monoclinic ZnInAlAs2Te [Cm] by ML-r2SCAN -> directionally averaged lattice thermal conductivity κl at room temperature for a monoisotopic composition (Peierls–Boltzmann equation, r2SCAN) 11.5 W/(m K)
monolayer ZrSe2 on Sb(01-12) by ML-r²SCAN+rVV10 -> work of adhesion W_adh for rigid separation 0.36 J/m2